Values estimated by a neural network for real and hypothetical materials

Crystal; Symmetry; System; Functional; Remark; Result
MgZn₁₂Ni₃B₁₆O₄₀; P1; -; ML-r2SCAN+U; -; ΔH_f -2.28 eV atom⁻¹
Sc2S3; C2/m; Cr on Sc's site; ML-r2SCAN with HSE06 band edges; further charges may be stable; charge-state transition level (−1/0) referenced to the VBM 1.75 eV